We used a machine-learned model to estimate what the named method would give for every value below; these are not calculations or measurements. Some random noise has been added.

[ML-HSE06] The pair binding energy (neutral charge states, negative if unbound) for the H_O substitutional defect and one S atom in place of a host O atom side by side in rutile TiO2 is 0.19 eV.
With the ML-HSE06 functional, the defect-pair binding energy for the 1NN complex of Sn at a site normally held by Ti with one Sb atom in place of a host Ti atom in TiO2 (P42/mnm) (remark: all defects neutral) works out to 0.6 eV.
The neutral-state binding energy for the 1NN complex of Bi occupying one Si site with a single Na interstitial in 3C-SiC, according to ML-HSE06, is 0.5 eV.
Method: ML-HSE06; property: complex binding energy (sum of the two neutral formation energies minus that of the neutral pair); structure: interstitial Zn captured by the W vacancy in bulk 2H-WSe2; value: 3.0 eV.
Note that the ML-HSE06 complex binding energy (sum of the two neutral formation energies minus that of the neutral pair) for substitutional Si on the Zn site and As substituting for Zn on neighbouring sites in zinc-blende ZnSe is 0.7 eV.
The ML-HSE06 number for the neutral-state binding energy of a pair of adjacent defects in zircon, ZrSiO4 comprising a single Be atom replacing Zr and Cl at an interstitial site is about 4.56 eV.
